Estimated by a model fitted to DFT

When AgLaOS(001) (P4/nmm) covered by TaMoN(001) (P4/nmm) is calculated with ML-r²SCAN+rVV10 (remark: this method failed a lab check: work of separation), the work of separation is 1.2 J/m².
When Rb2TeCl6(100) (Fm-3m) covered by CaMnO3(010) (Pnma) is calculated with ML-r²SCAN+rVV10, the work of separation is 0.5 J/m².
We ran ML-r²SCAN+rVV10 on Tm(10-10) (P63/mmc) covered by YB12(111) (Fm-3m) and found that its work of separation is 4.6 J/m².
When RbIO3(11-20) (R3m) covered by CoSn(0001) (P6/mmm) is calculated with ML-r²SCAN+rVV10 (remark: this method failed a lab check: work of separation), the work of separation is 0.8 J/m².
When GdTaO4(11-1) (P2/c) covered by ScNbO4(11-1) (P2/c) is calculated with ML-r²SCAN+rVV10, the work of separation is 2.2 J/m².
We ran ML-r²SCAN+rVV10 on Cu2ZnSnS4(001) (I-4) covered by Na2HgO2(001) (I4/mmm) and found that its work of separation is 0.8 J/m².
When Pnma Co2Si(100) on P4/mcc NbTe4(110) is calculated with ML-r²SCAN+rVV10, the work of separation is 2.3 J/m².
We ran ML-r²SCAN+rVV10 on Li2ZrF6(10-10) (P-31m) covered by HfO2(100) (P42/nmc) and found that its work of separation is 1 J/m².
When MgO(100) (Fm-3m) covered by AgInTe2(001) (I-42d) is calculated with ML-r²SCAN+rVV10, the work of separation is 0.3 J/m².
We ran ML-r²SCAN+rVV10 on SrCl2(111) (Fm-3m) covered by YCu5(0001) (P6/mmm) (remark: this method failed a lab check: work of separation) and found that its work of separation is 0.8 J/m².
When P-31m Ta2N(0001) on P-3m1 ZrSe2(0001) is calculated with ML-r²SCAN+rVV10 (remark: this method failed a lab check: work of separation), the work of separation is 2 J/m².
When LaAlO3(100) (Pm-3m) covered by W2B(001) (I4/mcm) is calculated with ML-r²SCAN+rVV10 (remark: this method failed a lab check: work of separation), the work of separation is 2.8 J/m².
We ran ML-r²SCAN+rVV10 on KHgF3(110) (Pm-3m) covered by Ni3Ge(110) (Pm-3m) (remark: this method failed a lab check: work of separation) and found that its work of separation is 2.3 J/m².
We ran ML-r²SCAN+rVV10 on La(111) (Fm-3m) covered by Nb5Se4(110) (I4/m) and found that its work of separation is 1.9 J/m².
We ran ML-r²SCAN+rVV10 on Fm-3m K2SiF6(110) on Immm Na2PtO2(010) and found that its work of separation is 0.5 J/m².
We ran ML-r²SCAN+rVV10 on Si2CN4(100) (Aea2) covered by CuAu(101) (P4/mmm) (remark: this method failed a lab check: work of separation) and found that its work of separation is 1.3 J/m².
We ran ML-r²SCAN+rVV10 on R-3m KSmS2(0001) on Fd-3m C(111) and found that its work of separation is 0.7 J/m².
We ran ML-r²SCAN+rVV10 on Sc2S3(001) (Fddd) covered by Rh(111) (Fm-3m) (remark: this method failed a lab check: work of separation) and found that its work of separation is 1.8 J/m².
We ran ML-r²SCAN+rVV10 on Ca4Al6O13(100) (I-43m) covered by Gd2BiO2(001) (I4/mmm) (remark: this method failed a lab check: work of separation) and found that its work of separation is 1.9 J/m².
When Ca2SnO4(010) (Pbam) covered by MgBr2(0001) (P-3m1) is calculated with ML-r²SCAN+rVV10, the work of separation is 0.3 J/m².
We ran ML-r²SCAN+rVV10 on NaI(100) (Fm-3m) covered by BaGeO3(001) (P212121) and found that its work of separation is 0.5 J/m².
When ZrH2(101) (I4/mmm) covered by Pd5B2(201) (C2/c) is calculated with ML-r²SCAN+rVV10, the work of separation is 2.7 J/m².
We ran ML-r²SCAN+rVV10 on Rh(111) on MoC(10−11) (tungsten carbide structure) (remark: this method has passed no lab check, and failed one on pairs that react) and found that its work of separation is 4.6 J/m².
We ran ML-r²SCAN+rVV10 on MgB2(10-11) (P6/mmm) covered by NbAs(101) (I41md) and found that its work of separation is 2.1 J/m².
We ran ML-r²SCAN+rVV10 on YP(100) (Fm-3m) covered by Cr2AlC(0001) (P63/mmc) and found that its work of separation is 2.8 J/m².
When BaMg2As2(0001) (P-3m1) covered by Pt2Si3(0001) (P63/mmc) is calculated with ML-r²SCAN+rVV10 (remark: this method failed a lab check: work of separation), the work of separation is 1.5 J/m².
We ran ML-r²SCAN+rVV10 on Ta5Si3(110) (I4/mcm) covered by ZrTe2(0001) (P-3m1) and found that its work of separation is 1.8 J/m².
When NbIr(101) (P4/mmm) covered by TaN(100) (Fm-3m) is calculated with ML-r²SCAN+rVV10, the work of separation is 3.4 J/m².
When Ni(111) (Fm-3m) covered by TiH2(101) (I4/mmm) is calculated with ML-r²SCAN+rVV10, the work of separation is 3.5 J/m².
When GaP(110) (F-43m) covered by Cu2SnS3(010) (Cc) is calculated with ML-r²SCAN+rVV10, the work of separation is 1.7 J/m².
We ran ML-r²SCAN+rVV10 on Tc(0001) (P63/mmc) covered by La(0001) (P63/mmc) and found that its work of separation is 3.3 J/m².
When Mg4Nb2O9(0001) (P-3c1) covered by SrSn(010) (Cmcm) is calculated with ML-r²SCAN+rVV10 (remark: this method failed a lab check: work of separation), the work of separation is 1.2 J/m².